# Predictions of a model fitted to DFT for real and hypothetical materials (not first-principles results)

amorphous SiO2/HfO2 gate stack with 50% Mo–50% In oxide dipole layer / ML-r2SCAN (remark: a learned potential made the glass; this method failed a lab check; the HfO2 is largely crystalline) / ΔVt -0.194 V
amorphous SiO2/HfO2 gate stack with 75% Sm–25% Lu oxide dipole layer / ML-r2SCAN (remark: a learned potential made the glass; this method failed a lab check; the HfO2 is largely crystalline) / ΔVt -0.431 V
amorphous SiO2/HfO2 with a dipole layer of Sc oxide (10.9×10¹⁴ cations/cm²) / ML-r2SCAN (remark: a learned potential made the glass; this method failed a lab check; the HfO2 is largely crystalline) / ΔVt -0.118 V
amorphous SiO2/HfO2 with an oxide layer of 75% Lu and 25% Ga / ML-r2SCAN (remark: a learned potential made the glass; this method failed a lab check; the HfO2 is largely crystalline) / ΔVt -0.171 V
amorphous SiO2/HfO2 gate stack with 75% Te–25% Sc oxide dipole layer / ML-r2SCAN (remark: a learned potential made the glass; this method failed a lab check; the HfO2 is largely crystalline) / ΔVt -0.703 V
amorphous SiO2/HfO2 with an oxide layer of Th, at 10.9×10¹⁴ cations/cm² / ML-r2SCAN (remark: a learned potential made the glass; this method failed a lab check; the HfO2 is largely crystalline) / ΔVt -0.413 V
amorphous SiO2/HfO2 gate stack with 75% Pr–25% Zr oxide dipole layer / ML-r2SCAN (remark: a learned potential made the glass; this method failed a lab check; the HfO2 is largely crystalline) / ΔVt -0.493 V
amorphous SiO2/HfO2 stack with a layer of indium oxide / ML-r2SCAN (remark: a learned potential made the glass; this method failed a lab check; the HfO2 is largely crystalline) / ΔVt -0.168 V